Estimated by a model fitted to DFT

| Compound | System | Theory | Result |
|---|---|---|---|
| 4H-SiC | Mn_i-O_i complex | ML-estimated HSE06 | binding energy (Fermi level at the valence band's top) 0.94 eV |
| Ge-I | tellurium replacing a germanium atom beside substitutional carbon on the germanium sublattice | surrogate HSE06 | binding energy (positive if they attract) (between neutral defects) 0.42 eV |